ML estimates for possibly hypothetical materials (not calculations):

At the ML-r²SCAN, quasi-harmonic to first order level, Sr2Ni5Ga3 [P4mm] shows a mean linear thermal expansion at 300 K by r2SCAN of 15 10⁻⁶/K.
According to ML-r²SCAN, quasi-harmonic to first order, PtSc$_{2}$O$_{4}$ [I4/mmm] has a mean linear thermal expansion at 300 K by r2SCAN of 7 10⁻⁶/K.
At the ML-r²SCAN level, MoNi$_{4}$Rh [F-43m] shows a mean linear thermal expansion at 300 K of 9 ppm/K.
At the ML-r²SCAN, quasi-harmonic to first order level, AlH$_{3}$SiCO$_{3}$ [R-3] shows a mean linear thermal expansion at 300 K by r2SCAN of 11 10⁻⁶/K.